Task: estimate the ML-r2SCAN+rVV10 result for orthorhombic Pa2BrCl7F2 in Aem2.
Answer: electron band mass 31 m_e

Task: estimate the ML-r2SCAN+rVV10 result for monoclinic PuRb2I5Cl in Cm.
Answer: electron band mass 11 m_e

Task: estimate the ML-r2SCAN+U result for Bi6CoO8(SO4)2 in C2.
Answer: electron band mass 0.8 m_e

Task: estimate the ML-r²SCAN result for rhombohedral CoO2H in R3m.
Answer: electron band mass 1.6 m_e

Task: estimate the ML-r2SCAN+rVV10 result for orthorhombic PtNa2Br3Cl in Amm2.
Answer: electron band mass 0.6 m_e

Q: What does ML-r2SCAN+U+rVV10 give for K2UBr5 in Pnma?
A: The electron band mass is 10 m_e.

Q: What does ML-r2SCAN+rVV10 give for orthorhombic GaY3Se6 in Cmc2_1?
A: The electron band mass is 0.7 m_e.

Task: estimate the ML-r²SCAN result for monoclinic Li2C2O4 in P2_1/c.
Answer: electron band mass 4 m_e